# Approximate values from a learned model (not simulated directly)

When Hf2Zn2In (I4/mmm) is calculated with ML-r²SCAN, the C66 is 70.6 GPa.

When Fe$_{5}$S$_{3}$Mg$_{7}$ (Cm) is calculated with ML-r²SCAN, the atomic volume is 16.9 Å3/atom.